Task: estimate the ML-r2SCAN+rVV10 result for a R-3m Ge4As2Te7(0001)/Fd-3m La2Hf2O7(110) stack (remark: this method failed a lab check).
Answer: work of separation 0.28 J/m²

Q: What does ML-r2SCAN with HSE06 band edges give for a native O interstitial in orthorhombic NiV2O6 (space group Pbcn) (Δμ at the growth limit of lowest defect ΔH_f) (remark: further charges may be stable)?
A: The formation energy with Fermi level in mid gap is 3.50 eV.

Task: estimate the ML-r2SCAN with HSE06's shift result for a-ZnSeS (atomic ratio Zn:Se:S = 41:55:4) (remark: a learned potential made the glass; this method failed a lab check).
Answer: estimated Tauc gap 1.93 eV

Task: estimate the ML-HSE06 hybrid DFT result for amorphous Y67Sb30Ti3 oxynitride with 40% N (remark: a learned potential made the glass).
Answer: estimated gap with tail states 3.06 eV

Task: estimate the ML-r2SCAN+rVV10 result for a-SbTeSe (atomic ratio Sb:Te:Se = 44:46:10) (remark: a learned potential made the glass).
Answer: Young's modulus 20.7 GPa

Q: What does ML-r2SCAN meta-GGA give for a (001) slab of tetragonal Pr2PdAl4Sn2 (space group I4/mmm)?
A: The work function is 2.55 eV.

Task: estimate the ML-r2SCAN meta-GGA result for orthorhombic La12Al3Ga2Ge (space group Immm).
Answer: plasma frequency 1.64 eV

Q: What does ML-r2SCAN meta-GGA give for tetragonal CsMnIrH6 (space group P4/nmm) (temperature: 300)?
A: The mean lattice thermal conductivity with one isotope of each element at 300 K by the Boltzmann equation in r2SCAN is 2.87 W/(m K).

Task: estimate the ML-r2SCAN on a learned potential's paths result for S vacancy diffusion in cubic Lu2S3 (space group Ia-3) (ion charge: -2, path: the easiest).
Answer: migration barrier 1.42 eV

Q: What does an ML model of a dielectric-dependent hybrid+SOC give for the Bi0.5La0.5InO3/SrZrO3 heterojunction grown on KTaO3(001) (remark: this method failed a lab check)?
A: The electron barrier from the first layer into the second is 0.64 eV.

Q: What does ML-r2SCAN+rVV10 give for single-layer WSSe (S side down) contacted by Al(110)?
A: The unrelaxed work of separation is 0.59 J/m².

Q: What does ML-HSE06 hybrid DFT give for monoclinic Zn12Cd4Te9Se4S3 (space group C2/c)?
A: The estimated band gap is 1.92 eV.

Q: What does ML-r2SCAN with HSE06's shift give for a-Si20Sc9.4Sr8.3O62.3 (remark: a learned potential made the glass; this method failed a lab check)?
A: The estimated Tauc gap is 6.18 eV.

Task: estimate the ML-r2SCAN with HSE06 band edges result for interstitial Li in KCuBO3 (space group P21/c) (remark: further charges may be stable).
Answer: transition level above valence band (+1/0) 2.76 eV

Task: estimate the ML-r2SCAN with HSE06 band edges result for CuAl2 on Si(111) (remark: this method failed a lab check).
Answer: electron barrier 0.62 eV

Q: What does ML-HSE06 hybrid DFT give for monoclinic Ni3MoO6 (space group P21/c)?
A: The electronic permittivity is 5.85.

Q: What does ML-r2SCAN meta-GGA give for monoclinic TiTaRh (space group C2/m)?
A: The energy of formation is -0.52 eV per atom.

Task: estimate the ML-r2SCAN+rVV10 result for rhombohedral Mg2Zn2SnPtS8 (space group R3m).
Answer: mean electron mass 0.34 electron masses

Q: What does ML-r2SCAN meta-GGA give for rhombohedral TiMn6Co2Ni7Rh4 (space group R-3m)?
A: The estimated band gap is 0.00 eV.

Task: estimate the ML-r2SCAN+rVV10 with HSE06 band edges result for the I41/amd HfSiO4(100)/P63/mmc MoS2(0001) heterojunction.
Answer: valence offset (film less substrate) -3.39 eV

Q: What does ML-r2SCAN+U give for LiScMn3O8 (space group P1)?
A: The shear modulus is 65 GPa.

Task: estimate the ML-r2SCAN meta-GGA result for a (201) slab of monoclinic Ta2CoGe2 (space group C2/m).
Answer: adsorption energy of H by r2SCAN -0.88 eV

Task: estimate the ML-r2SCAN+rVV10 result for a R-3m Sb2Te3(0001)/Pnma SrCaSi(001) stack (remark: this method failed a lab check).
Answer: work of separation 0.93 J/m²

Task: estimate the ML-r2SCAN meta-GGA result for Sr and Te on each other's sites in tetragonal SrAgTe2 (space group I4/mmm) (charge: 0).
Answer: energy to exchange two nearby atoms 2.92 eV

Task: estimate the ML-r2SCAN+rVV10 with HSE06 band edges result for the Fm-3m Na2Te(110)/F-43m ZnSe(110) heterojunction.
Answer: valence offset (film less substrate) -0.07 eV

Task: estimate the ML-r2SCAN meta-GGA result for the Er/AlN(000-1) metal-semiconductor junction.
Answer: interface energy 0.20 J/m²

Task: estimate the ML-r2SCAN+rVV10 with HSE06 band edges result for P2/c InNbO4(010) on Cmcm DyCl3(010), fit 2 (remark: 4f levels left out).
Answer: valence offset (film less substrate) 0.63 eV

Task: estimate the ML-r2SCAN+rVV10 with HSE06 band edges result for the F-43m TiNiSn(110)/F-43m BeSe(110) heterojunction.
Answer: valence offset (film less substrate) 1.40 eV

Task: estimate the ML-r2SCAN+rVV10 result for a-NiSiNH (atomic ratio Ni:Si:N:H = 8:76:10:6, 2.348 g/cm3) (remark: a learned potential made the glass).
Answer: formation energy 0.00 eV/atom

Task: estimate the ML-r2SCAN+rVV10 result for trigonal TlCaAsCl6 (space group P312).
Answer: hole mass 1.06 m_e

Q: What does an ML model of a learned potential give for a-Al27.7Y6.9Ta3.8O61.5?
A: The density is 4.14 g/cm³.

Q: What does ML-r2SCAN+rVV10 give for a-Si12.1Zn9.7Sn6.9W5.9O65.4 (remark: a learned potential made the glass)?
A: The density is 4.76 g/cm³.